## amorphous La₂O₃-doped ZnO (17 mol% La₂O₃)
ML-r2SCAN+rVV10 results
remark: a learned potential made the glass
mass density (ρ): 5.9 g/cc

## amorphous Al₂O₃-doped TiO₂ (19 mol% Al₂O₃)
ML-r2SCAN+rVV10 results
remark: a learned potential made the glass
mass density (ρ): 3.7 g/cc

## amorphous Ga15Sb8Te70Se7
ML-r2SCAN+rVV10 results
remark: a learned potential made the glass
mass density (ρ): 5.6 g/cc

## amorphous TiO₂-SiO₂-Ta₂O₅ (44.1 mol% SiO₂ and 7.5 mol% Ta₂O₅, balance TiO₂)
ML-r2SCAN+rVV10 results
remark: a learned potential made the glass
mass density (ρ): 3.7 g/cc

## amorphous W₆₂Co₃₂Y₆
ML-DFT-r2SCAN results
remark: a learned potential made the glass
mass density (ρ): 15.3 g/cc

## amorphous HfO₂-B₂O₃-ZrO₂-Ta₂O₅ (17.1 mol% ZrO₂, 10.3 mol% B₂O₃ and 4 mol% Ta₂O₅, balance HfO₂)
ML-r2SCAN+rVV10 results
remark: a learned potential made the glass
mass density (ρ): 7.8 g/cc

## amorphous Nb₂O₅-TiO₂ (41.3 mol% TiO₂, balance Nb₂O₅)
ML-r2SCAN+rVV10 results
remark: a learned potential made the glass
mass density (ρ): 4.2 g/cc

## amorphous Co67Fe15B16Si2
ML-DFT-r2SCAN results
remark: a learned potential made the glass
mass density (ρ): 8.2 g/cc

## amorphous Al₂O₃-HfO₂ (49.3 mol% Al₂O₃, balance HfO₂)
ML-r2SCAN+rVV10 results
remark: a learned potential made the glass
mass density (ρ): 5.8 g/cc

## amorphous Si₀.₄₉Al₀.₄₅Y₀.₀₆O₀.₅₁N₀.₈₃
ML-r2SCAN+rVV10 results
remark: a learned potential made the glass
mass density (ρ): 3.2 g/cc

## amorphous ZnO-ZrO₂-In₂O₃ (29.7 mol% ZrO₂ and 14.3 mol% In₂O₃, balance ZnO)
ML-r2SCAN+rVV10 results
remark: a learned potential made the glass
mass density (ρ): 5.9 g/cc

## amorphous W71Ti22B7
ML-DFT-r2SCAN results
remark: a learned potential made the glass
mass density (ρ): 15.1 g/cc

## amorphous B₂O₃-Ta₂O₅-TeO₂-SiO₂ (28.8 mol% TeO₂, 27.3 mol% SiO₂ and 15.1 mol% Ta₂O₅, balance B₂O₃)
ML-r2SCAN+rVV10 results
remark: a learned potential made the glass
mass density (ρ): 4.3 g/cc

## amorphous Al₂O₃-SiO₂-Ta₂O₅-HfO₂ (23.3 mol% SiO₂, 10 mol% HfO₂ and 5.8 mol% Ta₂O₅, balance Al₂O₃)
ML-r2SCAN+rVV10 results
remark: a learned potential made the glass
mass density (ρ): 4.0 g/cc

## amorphous TiO₂/Ta₂O₅-doped HfO₂ (16.2 mol% TiO₂ and 1.5 mol% Ta₂O₅)
ML-r2SCAN+rVV10 results
remark: a learned potential made the glass
mass density (ρ): 8.7 g/cc

## amorphous In₂O₃-SnO₂-WO₃ (30.7 mol% In₂O₃ and 22.2 mol% WO₃, balance SnO₂)
ML-r2SCAN+rVV10 results
remark: a learned potential made the glass
mass density (ρ): 6.8 g/cc